formula; functional; specific interfacial energy [J/m²]
ZrTe₃/CdS(0001̄); ML-r²SCAN; 0.16
Ti₂Pd₃/AlN(101̄0); ML-r²SCAN; 1.72
W/β-Ga₂O₃(2̄01); ML-r²SCAN; 0.76
MoSi2 on BeTe(001); ML-r²SCAN; 2.20
Sc₃RuC₄/AlGaN₂(0001̄); ML-r²SCAN; 0.05
BeAu/4H-SiC(0001); ML-r²SCAN; 1.55
NbO/CdS(101̄0); ML-r²SCAN; -0.94
TaNi₂/BAs(001); ML-r²SCAN; 1.20
PdCu₃/In₂AsP(001); ML-r²SCAN; 0.58
TiCu2Al on Si(001), with segregated Sc; ML-r²SCAN; 0.67
VPt on InAlP2(110); ML-r²SCAN; 0.69
ZrOs/CdZnTe₂(110); ML-r²SCAN; 0.69
Nb₄N₅/Si(001); ML-r²SCAN; 1.56
MoNi3 on Si(110), with segregated Ba; ML-r²SCAN; -0.14
Zr₂Ni/AlGaAs₂(110); ML-r²SCAN; -0.21
Ti₂N/GaP(001); ML-r²SCAN; 0.75
YB₂/ZnO(0001̄); ML-r²SCAN; -4.44
Eu/InAlAs₂(001); ML-r²SCAN; -3.04
Fe₅Si₃/α-Ga₂O₃(112̄0); ML-r²SCAN; 0.74
SrVO₃/InAlP₂(110); ML-r²SCAN; -1.42
TaB2 on ZnSe(001); ML-r²SCAN; 1.05
LaCu₂/AlN(101̄0); ML-r²SCAN; 1.34
Ti₂Cu₃/ZnTe(001); ML-r²SCAN; 0.31
VCoSi/ZnO(0001̄); ML-r²SCAN; 0.49